ML estimates for materials that may not exist (not first-principles results):

With ML-r2SCAN with HSE06 band edges, we obtain for Se on N's site in Hf2N2Se in P-3m1 (in the growth that favours it most) (remark: further charges may be stable) an energy of defect formation with the Fermi level at the gap centre of 2.62 eV. With ML-r2SCAN with HSE06 band edges, we obtain for As vacancy in PtSbAs in P21/c (in the growth that favours it most) (remark: further charges may be stable) an energy of defect formation with the Fermi level at the gap centre of 1.94 eV. Calculations on N on S's site in Ag2HgSiSe2S2 in Pmn21 (in the growth that favours it most) with ML-r2SCAN+rVV10 with HSE06 band edges (remark: further charges may be stable) yield an energy of defect formation with the Fermi level at the gap centre of 2.81 eV. With ML-r2SCAN+rVV10 with HSE06 band edges, we obtain for the point defect S_Sc in lithium scandium zirconium sulfide (LiScZrS4) in Imma (in the growth that favours it most) (remark: further charges may be stable) an energy of defect formation with the Fermi level at the gap centre of 1.92 eV. Calculations on the point defect Sb_Ge in germanium disulfide in I-42d (in the growth that favours it most) with ML-r2SCAN with HSE06 band edges (remark: further charges may be stable) yield an energy of defect formation with the Fermi level at the gap centre of 1.23 eV. Calculations on Sb vacancy in Sb2Se2(TeSe3) in Aem2 (in the growth that favours it most) with ML-r2SCAN+rVV10 with HSE06 band edges (remark: further charges may be stable) yield an energy of defect formation with the Fermi level at the gap centre of 0.35 eV. With ML-r2SCAN with HSE06 band edges, we obtain for the point defect Cl_O in yttrium scandate in P6_3cm (in the growth that favours it most) (remark: further charges may be stable) an energy of defect formation with the Fermi level at the gap centre of -0.17 eV. With an ML model of the study of a defect (r2SCAN, against HSE06's band edges), we obtain for the point defect H_i in zinc beryllium telluride (ZnBeTe2) in R3m (remark: further charges may be stable) a mid-gap defect formation energy in the most favourable chemical-potential limit of 1.40 eV. Calculations on interstitial F in SnAsO3F in P21/c (in the growth that favours it most) with ML-r2SCAN+rVV10 with HSE06 band edges (remark: further charges may be stable) yield an energy of defect formation with the Fermi level at the gap centre of 0.82 eV. Calculations on the point defect Ag_Mg in magnesium palladium oxide (MgPdO3) in R-3 with an ML model of the study of a defect (r2SCAN+rVV10, against HSE06's band edges, with one trapped carrier's self-interaction removed) (remark: further charges may be stable) yield a mid-gap defect formation energy in the most favourable chemical-potential limit of 1.74 eV. Calculations on the point defect O_i in scandium arsenate in Pna2_1 (in the growth that favours it most) with ML-r2SCAN with HSE06 band edges (remark: further charges may be stable) yield an energy of defect formation with the Fermi level at the gap centre of 3.02 eV. Calculations on Al on Mg's site in Mg4As2O9 in P21 (in the growth that favours it most) with ML-r2SCAN with HSE06 band edges (remark: further charges may be stable) yield an energy of defect formation with the Fermi level at the gap centre of 0.12 eV. With an ML model of the study of a defect (r2SCAN, against HSE06's band edges), we obtain for the point defect Pt_Sc in strontium scandium tantalum oxide (SrSc2Ta2O9) in Cmc2_1 (remark: further charges may be stable) a mid-gap defect formation energy in the most favourable chemical-potential limit of 0.92 eV. With ML-r2SCAN with HSE06 band edges, we obtain for the point defect Cd_Sn in beryllium cadmium tin arsenide (BeCdSn2As4) in I-4 (in the growth that favours it most) (remark: further charges may be stable) an energy of defect formation with the Fermi level at the gap centre of 0.76 eV. With ML-r2SCAN+rVV10 with HSE06 band edges, we obtain for the point defect Te_i in Bi2Te2Se in R-3m (in the growth that favours it most) (remark: further charges may be stable) an energy of defect formation with the Fermi level at the gap centre of 1.89 eV. With ML-r2SCAN+rVV10 with HSE06 band edges, we obtain for the point defect Hf_i in Hf5H6Se5Cl4 in C2/c (in the growth that favours it most) (remark: further charges may be stable) an energy of defect formation with the Fermi level at the gap centre of 2.61 eV.